Machine-learning estimates for real and hypothetical materials (not calculations)

Formula; Space group; Functional; Magnetic moment per atom [μB/atom]
MgTaIr2; I4/mmm; ML-r2SCAN; 0.000